Approximate values from a learned model for real and hypothetical materials (not first-principles results)

With ML-r2SCAN+rVV10 with HSE06 band edges, we obtain for the Pb (111)/1L Sb2Te3 contact (remark: this method failed a lab check) an n-type barrier height of -0.25 eV.

Calculations on the As (01-12)/1L phosphorene contact with ML-r2SCAN+rVV10 with HSE06 band edges (remark: this method failed a lab check) yield an n-type barrier height of 0.61 eV.

With ML-r2SCAN+rVV10 with HSE06 band edges, we obtain for the MoSi2 (110)/1L PdSe2 contact (remark: this method failed a lab check) an n-type barrier height of 0.83 eV.

Calculations on the Ru (0001)/1L PtS2 contact with ML-r2SCAN+rVV10 with HSE06 band edges (remark: this method failed a lab check) yield an n-type barrier height of 1.26 eV.

With ML-r2SCAN+rVV10 with HSE06 band edges, we obtain for the Fe (100)/1L InSe contact (remark: this method failed a lab check) an n-type barrier height of 0.86 eV.

Calculations on the Cu (100)/1L WSSe (Se side down) contact with ML-r2SCAN+rVV10 with HSE06 band edges (remark: this method failed a lab check) yield an n-type barrier height of 0.86 eV.

With ML-r2SCAN+rVV10 with HSE06 band edges, we obtain for the In (101)/1L MoSSe (S side down) contact (remark: this method failed a lab check) an n-type barrier height of 0.18 eV.

With ML-r2SCAN+rVV10 with HSE06 band edges, we obtain for the As (0001)/1L PtS2 contact (remark: this method failed a lab check) an n-type barrier height of 0.43 eV.

With ML-r2SCAN+rVV10 with HSE06 band edges, we obtain for the PdTe2/1L ZrSe3 contact (remark: this method failed a lab check) an n-type barrier height of 0.41 eV.

With ML-r2SCAN+rVV10 with HSE06 band edges, we obtain for monolayer α-In2Se3 (octahedral In down) on Ga(010) (remark: this method failed a lab check) an n-type barrier height of -0.27 eV.

With ML-r2SCAN+rVV10 with HSE06 band edges, we obtain for the HfTe2/1L PtSe2 contact (remark: this method failed a lab check) an n-type barrier height of 0.80 eV.

Calculations on the NiSi2 (111)/1L GeSe contact with ML-r2SCAN+rVV10 with HSE06 band edges (remark: this method failed a lab check) yield an n-type barrier height of 1.02 eV.

Calculations on the Ag (110)/1L WSSe (Se side down) contact with ML-r2SCAN+rVV10 with HSE06 band edges (remark: this method failed a lab check) yield an n-type barrier height of 0.64 eV.

Calculations on monolayer GaS on Ti2CCl2 with ML-r2SCAN+rVV10 with HSE06 band edges (remark: this method failed a lab check) yield an n-type barrier height of 1.10 eV.

Calculations on the TaC (100)/1L PtSe2 contact with ML-r2SCAN+rVV10 with HSE06 band edges (remark: this method failed a lab check) yield an n-type barrier height of 0.58 eV.

Calculations on monolayer α-In2Se3 (tetrahedral In down) on Ni(100) with ML-r2SCAN+rVV10 with HSE06 band edges (remark: this method failed a lab check) yield an n-type barrier height of 0.23 eV.

With ML-r2SCAN+rVV10 with HSE06 band edges, we obtain for the NbC (100)/1L MoSi2N4 contact (remark: this method failed a lab check) an n-type barrier height of 0.05 eV.

With ML-r2SCAN+rVV10 with HSE06 band edges, we obtain for the Zn (0001)/1L PbI2 contact (remark: this method failed a lab check) an n-type barrier height of -0.02 eV.

With ML-r2SCAN+rVV10 with HSE06 band edges, we obtain for the Bi (01-12)/1L ZrSe2 contact (remark: this method failed a lab check) an n-type barrier height of 0.24 eV.

With ML-r2SCAN+rVV10 with HSE06 band edges, we obtain for monolayer ZrS2 on RhTe2 (remark: this method failed a lab check) an n-type barrier height of 0.31 eV.

With ML-r2SCAN+rVV10 with HSE06 band edges, we obtain for the Bi (01-12)/1L GaTe contact (remark: this method failed a lab check) an n-type barrier height of 0.59 eV.

With ML-r2SCAN+rVV10 with HSE06 band edges, we obtain for the Ag (110)/1L α-In2Se3 (tetrahedral In down) contact (remark: this method failed a lab check) an n-type barrier height of 0.11 eV.

Calculations on the TiN (100)/1L GaTe contact with ML-r2SCAN+rVV10 with HSE06 band edges (remark: this method failed a lab check) yield an n-type barrier height of 0.18 eV.

With ML-r2SCAN+rVV10 with HSE06 band edges, we obtain for the Ru (11-20)/1L Bi2Se3 contact (remark: this method failed a lab check) an n-type barrier height of -0.45 eV.